formula & symmetry & case & theory & remark & result \\
\hline
NbGa3 on ZnS(001) & - & - & ML-r2SCAN & - & specific interfacial energy 1.00 J m⁻² \\
Sr2LaSbO6 & P21/c & (10-1) surface, from the bulk band edges & ML-r2SCAN & - & IP 5.68 eV \\
SrxPb1−xZrO3 (x = 0.5)/AgNbxSb1−xO3 (x = 0.25) heterojunction, coherently strained to (001)-oriented K0.5Na0.5NbO3 & - & - & an ML model of a dielectric-dependent hybrid with spin–orbit coupling & this method failed a lab check & CBM of AgNb0.25Sb0.75O3 relative to Sr0.5Pb0.5ZrO3 -2.51 eV \\
ZrPd4Pt3 intermetallic & Immm, No. 71 & - & ML-r2SCAN & - & E_f -0.55 eV atom⁻¹ \\
calcium magnesium nitride (CaMg5N4) & P6_3/mmc, No. 194 & (10-10) slab, from the bulk band edges & ML-HSE06 & - & IP 3.90 eV \\
ordered SrAl0.4Ga0.6AsO & P6_3mc, No. 186 & - & ML-r2SCAN & - & ε∞ 6.40 \\
NbMnRh6 intermetallic & P4/mmm, No. 123 & - & ML-r2SCAN & - & shear modulus 132 GPa \\
Au4Sn3TaMgLa & P-4m2, No. 115 & - & ML-r2SCAN & - & plasma energy 2.10 eV \\
Sr2CaBi2 intermetallic & Cmc2_1, No. 36 & at 300 K & ML-r²SCAN+rVV10 & - & isotopically pure lattice thermal conductivity 0.95 W m⁻¹ K⁻¹ \\
I41/amd ZrSiO4(100) on Cmc21 Sr2Nb2O7(010) & - & - & ML-r²SCAN+rVV10 with HSE06 band edges & - & VBM of ZrSiO4 relative to Sr2Nb2O7 -0.19 eV \\
Tl(0001) on ZnF2(110) (rutile structure) & - & - & ML-r²SCAN+rVV10 with HSE06 band edges & - & Schottky barrier Φn 0.62 eV \\
strontium thorium zirconium phosphide (Sr3Th2ZrP6) & P-1, No. 2 & - & ML-r²SCAN+rVV10 & - & effective hole mass 0.62 m₀ \\
cubic LaPd3(111) deposited on orthorhombic AlGaN2(100) [wurtzite (11-20)], coincidence cell 2 & - & - & ML-r²SCAN+rVV10 with HSE06 band edges & this method failed a lab check & Schottky barrier Φn 2.24 eV \\
indium arsenide (In2As) & Cm, No. 8 & - & ML-r2SCAN & - & shear modulus 18.5 GPa \\
yttrium lutetium lead carbide (Y9Lu6Pb5C5) & C2/m, No. 12 & - & ML-r2SCAN & - & bulk modulus B 77 GPa \\
aluminium & I4_1/amd, No. 141 & Rh in dilute solid solution & ML-r2SCAN & - & enthalpy of dissolution of the solute from its elemental form -2.27 eV \\